Estimated by a model fitted to DFT

| crystal | functional | remark | work of separation [J m⁻²] |
|---|---|---|---|
| cubic CsAu(110) on B3 AlSb(110) | ML-r2SCAN+rVV10 | - | 0.69 |
| cubic ErSb(100) on defect chalcopyrite ZnAl2Te4(100) | ML-r2SCAN+rVV10 | this method failed a lab check: work of separation | 0.37 |
| I4/mmm Ba2PbO4(001) on I-42d AgInTe2(001) | ML-r2SCAN+rVV10 | - | 0.52 |
| CaF2-type NiSi2(111) on trigonal Co2AlSi2(11-20) | ML-r2SCAN+rVV10 | - | 2.56 |
| hexagonal Zr(0001) on trigonal CaMg2N2(10-11) | ML-r2SCAN+rVV10 | this method failed a lab check: work of separation | 1.51 |
| cubic FeRh(111) on CrB-type TaB(010) | ML-r2SCAN+rVV10 | - | 4.72 |
| monoclinic CuAl(11-2) on monoclinic HfS3(001) | ML-r2SCAN+rVV10 | this method failed a lab check: work of separation | 0.92 |
| body-centered tetragonal Pa(110) on TiSi2(001) (Cmcm) | ML-r2SCAN+rVV10 | - | 3.45 |
| tetragonal FePt(001) on orthorhombic Pd3Te2(021) | ML-r2SCAN+rVV10 | - | 3.43 |
| Zn(0001)/orthorhombic perovskite-structured LaGaO3(010) interface | ML-r2SCAN+rVV10 | this method failed a lab check: a work of adhesion's change between two substrates | 1.49 |
| P42/nmc ZrO2(001) on Pnma GeS(100) | ML-r2SCAN+rVV10 | - | 0.34 |
| Ti(0001)/C(001) (diamond type) interface | ML-r2SCAN+rVV10 | this method failed its lab check | 5.38 |
| orthorhombic perovskite SrNbO3(010) on tetragonal Ba2ZrO4(001) | ML-r2SCAN+rVV10 | this method failed a lab check: work of separation | 2.93 |
| P63/mmc Re(10-10) on P63/mmc LaSeF(10-10) | ML-r2SCAN+rVV10 | this method failed a lab check: work of separation | 0.6 |
| Pm-3m VIr3(100) on Fm-3m Cu(111) | ML-r2SCAN+rVV10 | - | 4.36 |
| B2 ThTe(110) on tetragonal Sm2O2Te(101) | ML-r2SCAN+rVV10 | this method failed a lab check: work of separation | 1.39 |
| cubic AcH2(110) on hexagonal La(0001) | ML-r2SCAN+rVV10 | - | 1.59 |
| orthorhombic NbB(111) on cubic BaO(100) | ML-r2SCAN+rVV10 | this method failed a lab check: work of separation | 1.28 |
| monoclinic MoTe2(001) on orthorhombic SrSn(111) | ML-r2SCAN+rVV10 | - | 0.73 |
| L12 TmIn3(111) on trigonal AgScSe2(10-10) | ML-r2SCAN+rVV10 | this method failed a lab check: work of separation | 1.14 |
| tetragonal AgIn5Se8(001) on trigonal MgBe2N2(10-11) | ML-r2SCAN+rVV10 | - | 0.49 |
| orthorhombic Ca2SnO4(010) on rhombohedral MgAl2Se4(0001) | ML-r2SCAN+rVV10 | - | 0.34 |
| full-Heusler Co2MnGe(110) on hexagonal PbI2(0001) | ML-r2SCAN+rVV10 | this method failed a lab check: work of separation | 0.48 |
| tetragonal Ti2N(110) on cubic ZrRu(111) | ML-r2SCAN+rVV10 | - | 4.53 |
| rutile-type RuO2(100) on face-centered cubic Pt(100) | ML-r2SCAN+rVV10 | - | 2.1 |
| monoclinic ZnSiO3(100) on orthorhombic perovskite LaCrO3(110) | ML-r2SCAN+rVV10 | - | 1.8 |
| cubic SiGe(110) on tetragonal BaWO4(001) | ML-r2SCAN+rVV10 | - | 0.77 |
| Pnma ThSe2(100) on Pm-3m RbCaF3(110) | ML-r2SCAN+rVV10 | - | 0.93 |
| trigonal SiTe2(10-10) on hexagonal NiSb(0001) | ML-r2SCAN+rVV10 | - | 2.39 |
| Sr(111)/scheelite-structured CaWO4(001) interface | ML-r2SCAN+rVV10 | this method failed a lab check: a work of adhesion's change between two substrates | 1.09 |
| K(110) on BaO-ended BaTiO3(001) (cubic perovskite structure) | ML-r2SCAN+rVV10 | this method failed a lab check: a work of adhesion's change between two substrates | 0.22 |
| Fm-3m Co2FeAl(100) on Pm-3m YMg(110) | ML-r2SCAN+rVV10 | - | 3.39 |